Calculated results with some random noise added

- m-HfO2, Y at a site normally held by Hf in the first coordination shell of Y substituting for Hf: approximate HSE06 (remark: the host may rearrange around Y_Hf–Y_Hf(+1)) thermodynamic +1/0 level above the valence band 0.22 eV
- alpha-quartz SiO2 in P3221, 1NN complex of substitutional F on the O site with C at a site normally held by Si: approximate HSE06 transition level above valence band (0/-1) 6.25 eV
- α-Al2O3, complex of substitutional C on the Al sublattice and a Cl atom occupying an O site: approximate HSE06 (remark: C_Al–Cl_O can rearrange into a lower defect) transition level above valence band (+1/0) 4.57 eV
- zinc-blende GaAs, nearest-neighbor pair of a Zn atom occupying a Ga site and Zn at a Ga site: approximate HSE06 -1/-2 charge-state transition energy above the VBM 0.59 eV
- m-ZrO2, substitutional Sr on the Zr site paired with the Y_Zr substitutional defect at nearest-neighbour distance: approximate HSE06 (remark: the host may rearrange around Sr_Zr–Y_Zr(-1)) ε(-1/-3) − E_V 2.41 eV
- alpha-GaN, iron replacing a gallium atom paired with magnesium in place of one gallium atom: approximate HSE06 thermodynamic 0/-1 level above the valence band 0.74 eV
- cubic Y2O3 in Ia-3, N-on-O substitution paired with the F_O substitutional defect at nearest-neighbour distance: approximate HSE06 ε(+3/+1) above the valence band maximum 1.44 eV
- 4H-SiC, F on the C site paired with Ge at a Si site: approximate HSE06 thermodynamic charge transition level (+3/+1) from the valence band 1.1 eV
- zircon, ZrSiO4, single F atom replacing O and Al on the Si sublattice side by side: approximate HSE06 +1/0 level, VBM-referenced -0.19 eV
- Hf0.5Zr0.5O2 in hafnia's polar orthorhombic form, with Hf and Zr in alternate (001) planes, nearest-neighbor pair of titanium at a hafnium site and a strontium atom occupying a hafnium site: approximate HSE06 -3/-4 level, VBM-referenced 5.64 eV
- β-Si3N4 in P63/m, B occupying one Si site with the C_Si substitutional defect as its nearest neighbour: approximate HSE06 thermodynamic charge transition level (0/-1) from the valence band 1.29 eV
- cubic Sc2O3 in Ia-3, Mg-on-Sc substitution adjacent to a vacant Sc site: approximate HSE06 ε(0/-1) above the valence band maximum 1.16 eV